Estimates, from a fitted model

compound | ML-estimated static dielectric constant
Ba₇Br₂F₁₂ | 8.4
NbTiHoO₆ | 25.6
TaFe₂CsO₆ | 17.8
Ho2O2(CrO4) (C2/c) | 13.5
AlCsGeO₄ | 6.7
Ca3SmTa3O12 | 27.0
NaSn₄P₃Pt₃Se₁₈ | 14.7
CoFeO₆Tb₂ (#14) | 20.4
Sr₀.₀₁Ba₀.₂₄Hf₀.₂₅Zr₀.₂₅Ti₀.₂₅O₂ | 30.7
Tl₂MgSiF₈ | 11.9
MgAs₆Cu₃S₁₉ | 10.8
Ti₀.₂₅Zr₀.₂₅Hf₀.₂₅Sn₀.₂Ge₀.₀₅O₂ | 26.8
Y2PtO4 | 15.1
Cd₄Y₆O₁₃ | 13.5
Hg₃O₁₂SeTe₃ | 17.1
InH₃Si₂O₅ | 5.6
TiCeNaO₄ | 33.9
PrSnTaO6 | 25.0
FeGdS₃ | 22.3
PrCs₃Br₆ (#225) | 7.0
HfSnO3 (R-3) | 15.2
NbTbLi₄Ba₂O₈ | 17.8
Hf₀.₈₂Fe₀.₁₈O₁.₉ | 18.9
ZrSrGe₃O₉ (#188) | 9.6